Surrogate-model predictions

compound  theory  remark  ideal work of separation [J m-2]
P-31m SrSb2O6(10-11) on Cmcm BaCu4S3(010)  ML-r2SCAN+rVV10  -  0.9
Zr(0001) on WB(112) (α-MoB structure)  ML-r2SCAN+rVV10  this method has passed no lab check, and failed one on pairs that react  4.6
orthorhombic W2C(101) deposited on orthorhombic CaAg(010)  ML-r2SCAN+rVV10  -  2.7
tetragonal TiGa3(001) deposited on cubic ErAs(100)  ML-r2SCAN+rVV10  -  1.6
hexagonal Pt2Ge(10-11) deposited on cubic RbBr(100)  ML-r2SCAN+rVV10  this method failed a lab check: work of separation  0.4
AlF3(01−12) covered by Ga(010)  ML-r2SCAN+rVV10  this method failed a lab check: a work of adhesion's change between two substrates  0.3
cubic SrPd2(100) deposited on cubic ZnS(110)  ML-r2SCAN+rVV10  this method failed a lab check: work of separation  1.3
P4/mmm CoPt(001) on Cmcm ZrSi(010)  ML-r2SCAN+rVV10  -  5.5
Pm-3m NdZn(111) on F-43m TiPtSn(100)  ML-r2SCAN+rVV10  this method failed a lab check: work of separation  2.7
trigonal GaAsO4(0001) deposited on hexagonal Zr2N2S(0001)  ML-r2SCAN+rVV10  -  1.7
P6/mmm FeSn(20-21) on Pmn21 Cu2CdSiSe4(010)  ML-r2SCAN+rVV10  this method failed a lab check: work of separation  0.8
Pmmn TaNi3(010) on Pbcn W2C(010)  ML-r2SCAN+rVV10  -  5.3
cubic MgAg(110) deposited on tetragonal HfH2(112)  ML-r2SCAN+rVV10  -  2.1
cubic FeCo(110) deposited on orthorhombic YScO3(100)  ML-r2SCAN+rVV10  this method failed a lab check: work of separation  1.6
hexagonal BaAg5(11-21) deposited on cubic InTe(110)  ML-r2SCAN+rVV10  -  1.2
I-43d Y2C3(110) on Cmcm TiSi2(001)  ML-r2SCAN+rVV10  -  2.2
cubic LaMg(100) deposited on cubic HfRu(100)  ML-r2SCAN+rVV10  -  3.7
cubic MgS(100) deposited on rhombohedral CuAlO2(01-12)  ML-r2SCAN+rVV10  -  0.6
cubic LaZn(111) deposited on rhombohedral Ti2O3(11-20)  ML-r2SCAN+rVV10  -  1.6
tetragonal In(101) deposited on tetragonal Zr3Te(110)  ML-r2SCAN+rVV10  -  3
W-ended WC(0001) covered by Ru(0001)  ML-r2SCAN+rVV10  this method has passed no lab check, and failed one on pairs that react  6.1
monoclinic NbAs2(20-1) deposited on tetragonal ZrSiS(001)  ML-r2SCAN+rVV10  -  0.9
cubic Ta3Al2C(100) deposited on monoclinic ScNbO4(010)  ML-r2SCAN+rVV10  this method failed a lab check: work of separation  2.1
trigonal SiTe2(0001) deposited on tetragonal Sr3Ti2O7(001)  ML-r2SCAN+rVV10  this method failed a lab check: work of separation  0.4